A fitted model's guesses for possibly hypothetical materials

## KTaO3/SrZr0.25Ti0.75O3 heterostructure, coherently strained to (001)-oriented LaInO3
an ML model of a dielectric-dependent hybrid+SOC results
remark: this method failed a lab check
valence band offset (KTaO3 relative to SrZr0.25Ti0.75O3): -0.1 eV

## YAlO3/PbHf0.5Ti0.5O3 heterostructure, coherently strained to (001)-oriented BiAlO3
an ML model of a dielectric-dependent hybrid+SOC results
remark: this method failed a lab check
valence band offset (YAlO3 relative to PbHf0.5Ti0.5O3): -1.4 eV

## Ca0.5Pb0.5SnO3/CaSnO3 on LaAl0.25In0.75O3(001)
an ML model of a dielectric-dependent hybrid+SOC results
remark: this method failed a lab check
valence band offset (Ca0.5Pb0.5SnO3 relative to CaSnO3): 1.3 eV

## NaTa0.5Nb0.5O3/KNbO3 heterostructure, coherently strained to (001)-oriented KTaO3
an ML model of a dielectric-dependent hybrid+SOC results
remark: this method failed a lab check
valence band offset (NaTa0.5Nb0.5O3 relative to KNbO3): -0.1 eV

## Sr0.5Pb0.5SnO3/SrSnO3 on NaTaO3(001)
an ML model of a dielectric-dependent hybrid+SOC results
remark: this method failed a lab check
valence band offset (Sr0.5Pb0.5SnO3 relative to SrSnO3): 1.4 eV

## KTa0.5Sb0.5O3/Sr0.5Pb0.5TiO3 heterostructure, coherently strained to (001)-oriented BaZr0.75Hf0.25O3
an ML model of a dielectric-dependent hybrid+SOC results
remark: this method failed a lab check
valence band offset (KTa0.5Sb0.5O3 relative to Sr0.5Pb0.5TiO3): -1.0 eV

## CaSnO3/LaLuO3 on K0.5Ag0.5TaO3(001)
an ML model of a dielectric-dependent hybrid+SOC results
remark: this method failed a lab check
valence band offset (CaSnO3 relative to LaLuO3): -1.3 eV

## β-Al0.25In0.5Ga1.25O3/β-(In0.125Ga0.875)2O3 heterostructure, coherently strained to (001)-oriented β-Al0.5In0.25Ga1.25O3
an ML model of a dielectric-dependent hybrid+SOC results
remark: this method failed a lab check
valence band offset (β-Al0.25In0.5Ga1.25O3 relative to β-In0.25Ga1.75O3): 0.2 eV

## K0.5Ag0.5Nb0.75Sb0.25O3/NaTa0.25Sb0.75O3 heterostructure, coherently strained to (001)-oriented SrTiO3
an ML model of a dielectric-dependent hybrid+SOC results
remark: this method failed a lab check
valence band offset (K0.5Ag0.5Nb0.75Sb0.25O3 relative to NaTa0.25Sb0.75O3): 0.9 eV

## β-AlIn0.25Ga0.75O3/β-Al0.5In0.25Ga1.25O3 on β-Ga2O3(010)
an ML model of a dielectric-dependent hybrid+SOC results
remark: this method failed a lab check
valence band offset (β-AlIn0.25Ga0.75O3 relative to β-Al0.5In0.25Ga1.25O3): -0.2 eV

## La0.5Bi0.5Ga0.5In0.5O3/LaScO3 heterostructure, coherently strained to (001)-oriented Sr0.5Pb0.5SnO3
an ML model of a dielectric-dependent hybrid+SOC results
remark: this method failed a lab check
valence band offset (La0.5Bi0.5Ga0.5In0.5O3 relative to LaScO3): 0.6 eV

## β-(Al0.125Ga0.875)2O3/β-Ga2O3 heterostructure, coherently strained to (001)-oriented β-Al1.25In0.25Ga0.5O3
an ML model of a dielectric-dependent hybrid+SOC results
remark: this method failed a lab check
valence band offset (β-Al0.25Ga1.75O3 relative to β-Ga2O3): 0.0 eV

## LaGaO3/BaGeO3 on PbTiO3(001)
an ML model of a dielectric-dependent hybrid+SOC results
remark: this method failed a lab check
valence band offset (LaGaO3 relative to BaGeO3): -0.1 eV

## β-Al0.5In0.5GaO3/β-(Al0.25Ga0.75)2O3 heterostructure, coherently strained to (010)-oriented β-In0.25Ga1.75O3
an ML model of a dielectric-dependent hybrid+SOC results
remark: this method failed a lab check
valence band offset (β-Al0.5In0.5GaO3 relative to β-Al0.5Ga1.5O3): 0.1 eV

## NaSbO3/BiGaO3 heterostructure, coherently strained to (001)-oriented K0.5Na0.5TaO3
an ML model of a dielectric-dependent hybrid+SOC results
remark: this method failed a lab check
valence band offset (NaSbO3 relative to BiGaO3): -1.6 eV

## KTa0.75Nb0.25O3/YIn0.75Lu0.25O3 heterostructure, coherently strained to (001)-oriented La0.5Y0.5Sc0.75Lu0.25O3
an ML model of a dielectric-dependent hybrid+SOC results
remark: this method failed a lab check
valence band offset (KTa0.75Nb0.25O3 relative to YIn0.75Lu0.25O3): -0.1 eV